Properties predicted by machine learning for possibly hypothetical materials (not calculations).

Calculations on La(111) on top of V2O5(001) with ML-r2SCAN+rVV10 (remark: this method failed a lab check) yield a work of separation of 4.1 J/m².

Calculations on largely disordered NbPt deposited on a-Al2O3 with ML-r²SCAN (remark: a learned potential made the glass) yield a unrelaxed work of separation of 3.0 J/m².

With ML-r2SCAN+rVV10 with HSE06 band edges, we obtain for VB2(10-11) on Ta2O5(111) (remark: this method failed a lab check) an electron barrier of 0.9 eV.

Calculations on amorphous Zr0.75Al0.21Ge0.04O1.9 with ML-r2SCAN with HSE06's shift (remark: a learned potential made the glass; this method failed a lab check) yield a predicted Tauc gap of 5.2 eV.

With ML-HSEsol, we obtain for Ge3TiO8 (Cmmm, #65) a predicted band gap of 3.5 eV.

With ML-r²SCAN, we obtain for Ga14Ba12O33 (P1, #1) a bulk modulus of 79 GPa.

Calculations on amorphous silicon tantalum yttrium scandium oxynitride (Ta/(Si+Ta+Y+Sc) = 0.25, Y/(Si+Ta+Y+Sc) = 0.14, Sc/(Si+Ta+Y+Sc) = 0.13, N/(N+O) = 0.31) with ML-HSE (remark: a learned potential made the glass) yield a predicted gap with tail states of 3.8 eV.

With ML-r2SCAN+rVV10, we obtain for C6H17GeO3S3 (P-1, #2) a hole mass of 10 m_e.